Properties predicted by machine learning for materials that may not exist (not calculations):

tetragonal Cu5ScLa4 in P4/mmm was studied in ML-DFT-r2SCAN, where its CIELAB lightness L* equals 77. Within ML-DFT-r2SCAN, cubic Mo3AgAl12Nb2 in F-43m is found to have a CIELAB lightness L* of 77.